Nd2MgNiO6 [R-3] by ML-HSE06 (remark: 4f levels left out) → estimated energy gap 2.96 eV
B2O6U [#15], oxygen-site nitrogen by ML-HSE06 (remark: further charges may be stable) → E(0/-1) - E_VBM 2.33 eV
Hf3Sc2AsP2S7 [Pmc21] by ML-r2SCAN+rVV10 (remark: without LO-TO splitting) → highest optical phonon frequency at Γ 451 cm-1
Y solute in hcp Co at 600 K by ML-r²SCAN → intergranular segregation free energy -1.37 eV
Ca2Rh2Zn [Immm], (121) surface by ML-r²SCAN → electron work function 3.27 eV
Cu2MoTe4 [#121] by ML-r²SCAN → electron effective mass 1.16 mₑ
amorphous Bi18.2Nb15.5O66.2 by ML-r²SCAN (remark: a learned potential made the glass) → static dielectric constant 28.6
Fm-3m Ag(111) on R-3m RbNdO2(0001) by ML-r2SCAN+rVV10 with HSE06 band edges (remark: this method failed a lab check; 4f levels left out) → n-type barrier height 4.19 eV